Machine-learning estimates, not calculations

When Pm-3m MgAu(110) on I-42d CuGaS2(110) is calculated with surrogate r2SCAN+rVV10 (remark: this method failed a lab check: work of separation), the interfacial work of separation is 1 J/m².